Sr2AlOsO6 (space group Fm-3m) / ML-HSE06 hybrid DFT / electronic permittivity 4.8
Ca5CuAgAu6SeS8 (space group Cm) / ML-HSE06 hybrid DFT / predicted band gap 2.2 eV
LaIr2 (space group Fd-3m), (210) surface / ML-r²SCAN+rVV10 / work function 3.5 eV
Hf3Ti on amorphous ZrO2, with 4.5 O/nm² at the interface / ML-r2SCAN meta-GGA (remark: a learned potential made the glass) / unrelaxed work of separation 4.0 J/m²
Ti2Ga2Sn (space group Fdd2) / ML-r2SCAN meta-GGA / energy of formation -0.4 eV/atom
cubic ZnTe (110) deposited on cubic CdTe (110) / ML-r²SCAN+rVV10 (remark: this method failed a lab check) / work of separation 0.7 J/m²
amorphous In6Te88S6 / ML-r²SCAN+rVV10 (remark: a learned potential made the glass) / Young's modulus 20 GPa
MnTi3O6 (space group I41/amd) / ML-r2SCAN meta-GGA / mean linear thermal expansion at 300 K 6 ppm/K
monolayer PdSe2 on Au(100) / ML-r²SCAN+rVV10 with HSE06 band edges (remark: this method failed a lab check) / electron barrier 0.8 eV
antifluorite K2S / ML-r²SCAN+rVV10, quasi-harmonic to first order / mean linear thermal expansion at 300 K by r2SCAN 24 10⁻⁶/K
YOF (0001) with a Zn (0001) overlayer / ML-r²SCAN+rVV10 with HSE06 band edges / electron barrier 2.9 eV
Mo0.62W0.19Zr0.19 glass / ML-r2SCAN meta-GGA (remark: a learned potential made the glass; the modulus is about 15% above a fully relaxed glass's) / Young's modulus 139 GPa
Ge/CdS on GaAs(110) / ML-HSE06 + spin-orbit coupling (remark: this method failed a lab check) / electron barrier from the first layer into the second -0.5 eV
RaWO4 (space group #88), O self-interstitial (O_{i}) / ML-r²SCAN with HSE06 band edges (remark: further charges may be stable) / transition level above valence band (+1/0) 1.0 eV
Ca4RuIn (space group C2/c) / ML-r2SCAN meta-GGA / phonon-limited resistivity at 300 K 52 μΩ cm
ScCoAl (space group #62), (102) surface plane / ML-r2SCAN meta-GGA / adsorption energy of S by r2SCAN -3.0 eV
rhombohedral RbLaO2 (10-14) deposited on tetragonal SnO2 (110), fit 4 / ML-r²SCAN+rVV10 (remark: this method failed a lab check) / work of separation 1.0 J/m²
BaLaCu4 (space group #187) / ML-r2SCAN meta-GGA / energy of formation -0.1 eV/atom
HoNiAg2 (space group Cmcm) / ML-r2SCAN meta-GGA / plasma frequency 4.2 eV
BeSi3Ag2Se8 (space group #8) / ML-r²SCAN and r²SCAN+rVV10 / static permittivity 8
SrGeO3/NaSbO3 interface, strained to Sr0.5Pb0.5Hf0.5Sn0.5O3 (001) / an ML model of a dielectric-dependent hybrid + spin-orbit coupling (remark: this method failed a lab check) / electron barrier from the first layer into the second -0.2 eV
crystalline Os3Ru on amorphous HfO2 / ML-r2SCAN meta-GGA (remark: a learned potential made the glass; this method failed a lab check) / effective work function 4.6 eV
Ti3Se4 (space group #227) / ML-r2SCAN meta-GGA / energy of formation -1.3 eV/atom
amorphous Nb0.65Zr0.26Ga0.09Ox / ML-r2SCAN meta-GGA (remark: a learned potential made the glass) / static dielectric constant 22
Th2Ta2O9 (space group #20) / ML-r2SCAN meta-GGA / electronic permittivity by r2SCAN 4.8
CaY7Ag2GeSn6As3 (space group #8), neutral Y vacancy (VY), Y-rich growth conditions / ML-r2SCAN meta-GGA / defect formation energy 4.0 eV
film of amorphous Al0.8La0.2O1.5 on MoS2 monolayer / ML-r²SCAN with hybrid band edges (remark: a learned potential made the glass; this method failed a lab check) / electron barrier 2.8 eV
M-GdNbO4 (010) covered by monoclinic NdCuS2 (001) / ML-r²SCAN+rVV10 with HSE06 band edges (remark: 4f levels left out) / valence offset (film less substrate) 3.3 eV
LaSi in contact with CdS (000-1) / ML-r2SCAN meta-GGA / interface energy -2.0 J/m²
Cr5Ga2 (space group #15), (40-1) surface plane / ML-r2SCAN meta-GGA / surface energy 1.8 J/m2
MoSb2S (space group #12) / ML-r2SCAN meta-GGA / plasma frequency 2.7 eV
Pd, dilute solid solution of scandium / ML-r2SCAN meta-GGA / heat of solution from its element -3.7 eV